# Estimates from a network trained on simulations for possibly hypothetical materials (not first-principles results)

Calculations on K3La2ScS6 in C2/m, monoclinic with ML-r2SCAN+rVV10 yield a CBM effective mass of 0.8 m_0. Calculations on Li2PbPuBr8 in P-1 with ML-r2SCAN+rVV10 yield a CBM effective mass of 18 m_0. With ML-r2SCAN+rVV10, without spin-orbit coupling, over all directions, we obtain for Zn2CrAg5Ge2S10 in Pmn2_1, orthorhombic a CBM effective mass of 4 m_0. With ML-r2SCAN+U, we obtain for Zn2MnPuO6 in R3, rhombohedral a CBM effective mass of 2.3 m_0. Calculations on LiBa2TcN4 in P2_1/m, monoclinic with ML-r²SCAN yield a CBM effective mass of 0.8 m_0. With ML-r2SCAN+rVV10, we obtain for Pb17BiTi6O36 in Cm a CBM effective mass of 3 m_0. With ML-r2SCAN+rVV10, we obtain for Te6O11I2 in Cmcm, orthorhombic a CBM effective mass of 1.1 m_0. Calculations on Cu2OF2 in Fddd, orthorhombic with ML-r²SCAN yield a CBM effective mass of 11 m_0. With ML-r²SCAN, we obtain for Na2BeSiS4 in I-4, tetragonal a CBM effective mass of 0.8 m_0. Calculations on K2Rb3ReO6 in P21 with ML-r²SCAN yield a CBM effective mass of 1.9 m_0. With ML-r2SCAN+rVV10, we obtain for C19H16F4N in P-1 a CBM effective mass of 7 m_0. Calculations on MgZnNpO5 in C2/c, monoclinic with ML-r²SCAN yield a CBM effective mass of 4 m_0. Calculations on RbNaUBr6 in P-31c with ML-r2SCAN+U+rVV10 yield a CBM effective mass of 40 m_0. Calculations on Cd2TiSiO6 in Fm-3m, cubic with ML-r²SCAN yield a CBM effective mass of 1.0 m_0. Calculations on Zr5W(PO4)6 in P1, triclinic with ML-r2SCAN+U yield a CBM effective mass of 17 m_0. With ML-r²SCAN, we obtain for BaZr(BO3)2 (barium zirconium borate) in R-3, rhombohedral a CBM effective mass of 1.5 m_0.